Surrogate-model predictions

At the ML-estimated r2SCAN+rVV10 level, Fm-3m Pt(111) on R-3 ScCl3(0001) (remark: this method failed a lab check: work of separation) shows a work of separation per unit area of 0.41 J/m^2.

According to ML-estimated r2SCAN+rVV10, the Rb<sub>2</sub>O(111)/rhombohedral InSe(0001) interface has a work of separation per unit area of 0.31 J/m^2.

According to ML-estimated r2SCAN+rVV10, the Ag(100)/PdHg(110) interface has a work of separation per unit area of 2.04 J/m^2.

According to ML-estimated r2SCAN+rVV10, the Al(110)/YZn(110) interface has a work of separation per unit area of 2.3 J/m^2.

According to ML-estimated r2SCAN+rVV10, the Cu<sub>2</sub>GeTe<sub>3</sub>(010)/ferroelectric orthorhombic ZrO<sub>2</sub>(110) interface (remark: this method failed a lab check: work of separation) has a work of separation per unit area of 0.61 J/m^2.

At the ML-estimated r2SCAN+rVV10 level, the LaSb(100)/Na<sub>2</sub>PtO<sub>2</sub>(010) interface (remark: this method failed a lab check: work of separation) shows a work of separation per unit area of 0.92 J/m^2.

According to ML-estimated r2SCAN+rVV10, the Ru(0001)/Ta<sub>5</sub>B<sub>6</sub>(010) interface has a work of separation per unit area of 6.61 J/m^2.

At the ML-estimated r2SCAN+rVV10 level, the Ni<sub>3</sub>Se<sub>2</sub>(10-11)/FeSi(110) interface (remark: this method failed a lab check: work of separation) shows a work of separation per unit area of 1.82 J/m^2.

At the ML-estimated r2SCAN+rVV10 level, the Dy(0001)/TiW(110) [bcc (110)] interface shows a work of separation per unit area of 3.16 J/m^2.

According to ML-estimated r2SCAN+rVV10, the Os(0001)/KSmS<sub>2</sub>(10-14) interface (remark: this method failed a lab check: work of separation) has a work of separation per unit area of 1.38 J/m^2.

At the ML-estimated r2SCAN+rVV10 level, the MnPt(101)/Ru(0001) interface shows a work of separation per unit area of 4.63 J/m^2.

According to ML-estimated r2SCAN+rVV10, Rh(111) on top of YAlO<sub>3</sub>(001) (remark: this method failed a lab check: a work of adhesion's change between two substrates) has an interface separation energy of 1.72 J/m^2.

At the ML-estimated r2SCAN+rVV10 level, the CoSn(10-10)/Ho(0001) interface shows a work of separation per unit area of 3.34 J/m^2.

At the ML-estimated r2SCAN+rVV10 level, I4/mmm Hf3Te2(001) on P63/mmc Re(10-10) shows a work of separation per unit area of 1.39 J/m^2.

According to ML-estimated r2SCAN+rVV10, the V<sub>2</sub>C(110)/ZrSiS(001) interface has a work of separation per unit area of 2.57 J/m^2.

At the ML-estimated r2SCAN+rVV10 level, the RuO<sub>2</sub>(110)/ZnCl<sub>2</sub>(010) interface (remark: this method failed a lab check: work of separation) shows a work of separation per unit area of 1.02 J/m^2.